Estimates, from a fitted model

# ML-estimated electron affinity [eV]; ML-estimated mean atomic volume [Å³]; ML-estimated enthalpy of formation from the elements [eV per atom]
H₅SnAs₂CBr₃ | 3.58 19.7 -0.28
Zn₃Hg₂O₄Se | 4.05 15.8 -1.11
ordered Cs₁.₅Na₁.₅As | 1.23 34 -0.49
Ga₂Sb₄Sr₃ | 3.24 31 -0.79
CuHgC₄O₄N₃.₆₈Br₀.₃₂ | 3.95 16.1 -0.32
GaN₀.₄₇As₀.₅₃ | 3.98 16.7 -0.40
Cs₃LaP₂S₈ | 2.07 30 -1.35
CsAg | 1.68 45 0.00